Sb on Sn's site in SrCaSn in Pnma was studied in ML-r2SCAN with HSE06 band edges (remark: further charges may be stable), where its (+/0) charge transition level above the VBM equals 0.67 eV.